Calculated results with some random noise added

approximate HSE run on monoclinic HfO2 in P21/c, Nb on Hf's site next to Y on Hf's site finished: binding energy (positive if they attract) (between neutral defects) = 3.13 eV
approximate HSE run on AlN, O_{N}-Zn_{Al} pair finished: binding energy (positive if they attract) (O_N(+1) + Zn_Al(0) → O_N–Zn_Al(+1)) = 0.71 eV
approximate r²SCAN run on GeO2 in P42/mnm, Li migration by the interstitial mechanism, rutile, charge +1 finished: migration barrier (along [0 0 1]) = 0.11 eV
approximate HSE run on β-Ga2O3 in C2/m, S on O's site next to interstitial H finished: binding energy (positive if they attract) (Fermi level at the conduction band's bottom) = -0.06 eV
approximate HSE run on 4H-SiC, O_{C}-N_{i} pair (remark: O_C–N_i(0) can rearrange into a lower defect; O_C–N_i can rearrange into a lower defect; N_i can rearrange into a lower defect) finished: binding energy (positive if they attract) (between neutral defects) = 3.5 eV
approximate HSE run on Si, As_{Si}-P_{Si} pair finished: binding energy (positive if they attract) (between neutral defects) = -0.02 eV
approximate HSE run on α-quartz SiO2 in P3221, Hf on Si's site next to N on O's site (remark: the host may rearrange around Hf_Si–N_O(+4); Hf_Si–N_O(+4) may not be converged; Hf_Si–N_O(+3) may not be converged) finished: transition level above valence band (+4/+3) = -0.57 eV
approximate HSE run on h-BN, Al_{B}-O_{N} pair finished: binding energy (positive if they attract) (Al_B(0) + O_N(+1) → Al_B–O_N(+1)) = 1.22 eV
approximate HSE run on cubic C in #227, B_{C}-Va_{C} pair finished: binding energy (positive if they attract) (B_C(-1) + v_C(0) → B_C–v_C(-1)) = 0.99 eV